Learned estimates of DFT results for possibly hypothetical materials (not calculations).

ML-r²SCAN run on TiP2 (Fddd), neutral P vacancy, P-rich finished: ΔE_f = 1.72 eV
ML-r²SCAN+rVV10 run on MgCaSe2 (P-4m2), neutral Ca vacancy, Ca-rich finished: ΔE_f = 6.83 eV